Estimated by a model fitted to DFT

Task: estimate the surrogate r2SCAN+rVV10 result for AcH2 (111) (Fm-3m) on Co2FeAl (110) (Fm-3m).
Answer: separation work 2.1 J m-2

Q: What does surrogate r2SCAN+rVV10 give for Cu3Au (110) (Pm-3m) on CaNb2O6 (100) (Pbcn) (remark: this method failed a lab check: work of separation)?
A: The separation work is 0.47 J m-2.

Q: What does surrogate r2SCAN+rVV10 give for Co2Si (100) (Pnma) on Tl (10-10) (P6_3/mmc)?
A: The separation work is 2.25 J m-2.

Q: What does surrogate r2SCAN+rVV10 give for Ni (110) (Fm-3m) on Ba2ZnN2 (001) (I4/mmm) (remark: this method failed a lab check: work of separation)?
A: The separation work is 1.04 J m-2.